Machine-learning estimates, not calculations

estimated r²SCAN run on θ-alumina (C2/m, monoclinic), Al-vacancy-assisted migration of Al-site Re, q=-1 finished: migration barrier = 3.23 eV
estimated HSE run on monoclinic ZrO2 (P21/c), Ge on Zr's site next to Li on Zr's site (remark: shallow levels aren't counted) finished: transition level above valence band (0/-1) = 1.06 eV
ML-predicted HSE run on 4H-silicon carbide, Ge-on-C substitution paired with a Be-on-Si substitution finished: binding energy (positive if they attract) (Be_Si(0) + Ge_C(+1) → Be_Si–Ge_C(+1)) = 2.36 eV
ML-HSE run on alpha-gallium nitride, interstitial Li paired with interstitial H (remark: shallow levels aren't counted) finished: transition level above valence band (+2/0) = 2.21 eV
surrogate HSE run on zinc-blende AlAs (F-43m), P on Al's site next to Zn on Al's site finished: binding energy (positive if they attract) (Fermi level at mid-gap) = 0.74 eV
ML-HSE run on zinc-blende ZnTe, Zr-on-Zn substitution paired with an Y-on-Zn substitution finished: binding energy (positive if they attract) (Y_Zn(+1) + Zr_Zn(0) → Y_Zn–Zr_Zn(+1)) = 0.2 eV
estimated HSE run on monoclinic hafnium oxide, Y-on-Hf substitution paired with a Te-on-O substitution finished: binding energy (positive if they attract) (Fermi level at the host's own trapped hole's level) = 1.52 eV
surrogate HSE run on cubic zinc sulfide, Ca-on-Zn substitution paired with a B-on-Zn substitution finished: binding energy (positive if they attract) (between neutral defects) = 0.34 eV